Surrogate-model predictions for possibly hypothetical materials (not simulated directly):

1. IrNdRh2 (No. 63): ML-r²SCAN+rVV10 DOS at E_F 0.76 per eV per atom